Output of a DFT surrogate for possibly hypothetical materials.

With ML-r2SCAN+rVV10, we obtain for cubic Rb<sub>2</sub>Pr<sub>2</sub>PuScO<sub>9</sub> in Fm-3m (remark: 4f levels left out) an estimated electronic band gap of 1.87 eV.

With an ML model of the study of a defect (r2SCAN+rVV10, against HSE06's band edges, with one trapped carrier's self-interaction removed), we obtain for P incorporated on the S sublattice in tetragonal Co<sub>2</sub>Ge<sub>3</sub>S<sub>8</sub> in P-4 (remark: further charges may be stable) a defect formation energy for a midgap Fermi level, minimized over the allowed atomic chemical potentials of 1.36 eV.

With ML-r2SCAN+rVV10 with HSE06 band edges, we obtain for Cd(0001) on LaPO4(001) (monazite structure) a φ<sub>Bn</sub> of 2.84 eV.

With ML-r2SCAN+U and HSE06, we obtain for rhombohedral Cs<sub>2</sub>TlVF<sub>6</sub> in R-3m an ion-clamped dielectric constant of 2.50.

Calculations on BaMnI4 in C2/m with ML-r2SCAN+rVV10 yield an electron effective mass of 0.96 m_0.

Calculations on Se incorporated on the Cl sublattice in monoclinic CdC<sub>4</sub>N<sub>2</sub>H<sub>4</sub>Cl<sub>2</sub> in C2/m with ML-r2SCAN+rVV10 with HSE06 band edges (remark: further charges may be stable) yield a (0/−) acceptor level above the valence band of 2.44 eV.

With ML-r2SCAN with HSE06 band edges, we obtain for Cl incorporated on the O sublattice in t-ZrO<sub>2</sub> (growth conditions most conducive to defect formation) (remark: further charges may be stable) a defect formation enthalpy with the Fermi energy at midgap of 0.87 eV.

Calculations on the (100) surface of Sr2DyTaO6 in P21/c (from the bulk band edges) with ML-r2SCAN meta-GGA (remark: 4f levels left out) yield an E<sub>vac</sub> − E<sub>VBM</sub> of 6.27 eV.

Calculations on a (301) slab of tetragonal TaCo<sub>4</sub>B<sub>4</sub> in I4/mmm with an ML model of the study of adsorption in HSE06 (starting from r2SCAN's structures) yield an adsorption energy E<sub>ads</sub> of OH calculated with the HSE06 hybrid functional of -1.11 eV.

Calculations on tetragonal Er<sub>3</sub>In<sub>2</sub>Zn<sub>2</sub> in I4/mmm with ML-r2SCAN meta-GGA yield a modulus of rigidity of 40.1 GPa.

With ML-r2SCAN+D3, we obtain for amorphous germanium-silicon-selenium-sulfur (22 at.% Ge, 40 at.% Si, 28 at.% Se and 10 at.% S) (remark: a learned potential made the glass) an energy of formation (E<sub>form</sub>) of -0.18 eV/atom.

With ML-r2SCAN, quasi-harmonic to first order, we obtain for tetragonal Y<sub>2</sub>InAu<sub>2</sub> in P4/mbm a r2SCAN-calculated average linear thermal expansivity at T = 300 K of 13.5 ppm/°C.